Crystal; Space group; System; Theory; Remark; Result
trigonal Al₈Au₈SeSr₇; P3m1, no. 156; -; ML-r²SCAN; -; intraband plasma frequency 3.34 eV
orthorhombic Bi₂S₆Sc₆Se₅Ta₃; Pmm2, no. 25; -; ML-r²SCAN; -; predicted E_gap 0.00 eV
CuGaO2; R-3m; F on O's site; ML-r²SCAN with HSE06 band edges; further charges may be stable; transition level ε(0/-) measured from the VBM 2.46 eV
ScRh3 on H-terminated diamond(111); -; -; ML-r²SCAN; -; interface energy 0.55 J/m2
Ta4Ti9NiO29; Cc; -; ML-r²SCAN+U, with HSE06's ε∞; -; static relative permittivity 49.8
In dissolved in Cu at 850 K; -; -; ML-r²SCAN; -; ΔG_seg at grain boundaries -0.54 eV
monoclinic BaF₆Te; C2/m, no. 12; -; ML-r²SCAN; -; elastic shear modulus 18.2 GPa
orthorhombic B₉HfMg₅Na₇O₃₁Rb₁₄; Pnma, no. 62; -; ML-r²SCAN; -; CBM effective mass 0.53 mₑ
Sr3OsO7; P4/mbm; -; ML-r²SCAN; -; bulk elastic modulus 92 GPa
tetragonal DyPt₆Zr; P4/mmm, no. 123; -; ML-r²SCAN; 4f levels left out; predicted E_gap 0.00 eV
trigonal CrHO₈S₂; P3̄, no. 147; -; ML-r²SCAN+U; without LO-TO splitting; top zone-centre optical mode 2318 cm^-1
orthorhombic platinum silicide (100) deposited on half-Heusler YNiSb(110); -; -; ML-r²SCAN+rVV10 with HSE06 band edges; this method failed a lab check; n-SBH 0.22 eV